Q: What does ML-DFT (r2SCAN) give for BiZr15O32 [P1]?
A: The predicted bandgap is 1.0 eV.

Q: What does ML-DFT (r2SCAN) give for trigonal MgCr4CdFe4Cu6O24 [P3m1, no. 156]?
A: The predicted bandgap is 0.0 eV.